crystal, space group, functional, reflectance at a wavelength of 550 nm [%]
BaAu₂Ge, "Cmcm, #63", ML-r²SCAN, 46
PdAuLu, "Cmcm, #63", ML-r²SCAN, 49
MnAuHg, "P4/nmm, #129", ML-r²SCAN, 58
Zr₈Al₃CrRh₈, "P4̄m2, #115", ML-r²SCAN, 50